Surrogate-model predictions

{"compound": "4H-SiC", "system": "Al on Si's site next to Mn on C's site", "method": "ML-estimated HSE06", "binding energy (positive if they attract) (Al_Si(-1) + Mn_C(+1) → Al_Si–Mn_C(0)) [eV]": 0.92}
{"compound": "theta-Al2O3", "space_group": "C2/m", "system": "Al on O's site next to Sc on Al's site", "method": "ML-predicted HSE06", "binding energy (positive if they attract) (Al_O(0) + Sc_Al(0) → Al_O–Sc_Al(0)) [eV]": 0.54}